fcc Ag (110) on top of tetragonal Ag2BaGeS4 (110) by ML-r²SCAN+rVV10 with HSE06 band edges (remark: this method failed a lab check) → Schottky barrier to the conduction band 0.99 eV
CsRb2BiBr6 (C2/c, #15) by ML-r²SCAN+rVV10 → estimated E_gap 3.71 eV
β-(AlxGa1−x)2O3 (x = 0.625)/β-(InxGa1−x)2O3 (x = 0.125) heterojunction on β-Al0.75Ga1.25O3(001) by an ML model of a dielectric-dependent hybrid + SOC (remark: this method failed a lab check) → E_c(β-In0.25Ga1.75O3) - E_c(β-Al1.25Ga0.75O3) -1.39 eV
SbB7O12 (C2/c, #15), substitutional In impurity at the B site by ML-DD-RSH-CAM (remark: further charges may be stable) → (1+/0) thermodynamic transition level above the valence band edge 2.27 eV
GeSiTe3 (P21/c) by ML-r²SCAN+rVV10 → heat of formation -0.03 eV/atom
MgTi2O5 (Cmcm) by ML-HSE06 hybrid DFT → ε(0) 20.5
(11-20) Ba6PdTi5O18 surface (P3m1, #156) by ML-r2SCAN meta-GGA → E_surf 1.16 J/m²
Sb2SeO7 (Pmn21, #31) by ML-r²SCAN+rVV10 → hole mass 4.1 m_e
Sr3CuPtO6 (C2/c) by ML-r2SCAN meta-GGA (remark: without LO-TO splitting) → highest phonon wavenumber at q = 0 (without LO–TO splitting) 605 1/cm
Fd-3m YPt2(110) on F-43m InSb(110) by ML-r²SCAN+rVV10 with HSE06 band edges (remark: this method failed a lab check) → Schottky barrier to the conduction band -0.14 eV
Pb7Ga16CrC16Se16 (C2, #5) by ML-HSEsol → heat of formation -0.32 eV/atom
(1 0 0) Y3CoN surface (Pnma, #62) by ML-r2SCAN meta-GGA → E_vac − E_F 2.69 eV
Cu(NO3)2 (P41212), (201) surface, from the bulk band edges by ML-HSE06 hybrid DFT → ionization potential 8.98 eV
glassy Hf0.61Zr0.2Si0.19O1.58N0.28 by ML-r2SCAN meta-GGA (remark: a learned potential made the glass) → low-frequency dielectric constant 18.0
Ni8Cu3Ga4Ge4 (Amm2, #38) by ML-r2SCAN meta-GGA → heat of formation -0.24 eV/atom
cubic BaF2 (110) grown on cubic CaS (100) by ML-r²SCAN+rVV10 with HSE06 band edges → E_v(BaF2) - E_v(CaS) -4.80 eV
GaTi6N4 (Cmcm), (001) surface by ML-r2SCAN meta-GGA → E_vac − E_F 3.60 eV
Ti6BiN (R-3m, #166) by ML-r²SCAN+rVV10 → estimated E_gap 0.00 eV
Al(001) on YF3(010) (β-YF3 structure) by ML-r²SCAN+rVV10 with HSE06 band edges → Schottky barrier to the conduction band 3.25 eV
(0 1 0) K2PtIn2O6 surface (C2/m, #12), from the bulk band edges by ML-r²SCAN+U → ionization potential 4.41 eV
CuBe2InTe4 (I-42m), interstitial H by an ML model of the study of a defect (r²SCAN, against HSE06's band edges) (remark: further charges may be stable) → E_f(defect) at E_F = (E_V + E_C)/2 for the most favorable chemical potentials 1.79 eV
Mg7C2N2 (Pmma), neutral N vacancy, N-rich by ML-r2SCAN meta-GGA → ΔE_f 3.38 eV
Sc6AgMn (I4/mmm) by ML-r2SCAN meta-GGA → G 34.0 GPa
Mg3Ni2RuGa3 (P2/m) by ML-r2SCAN meta-GGA → G 52 GPa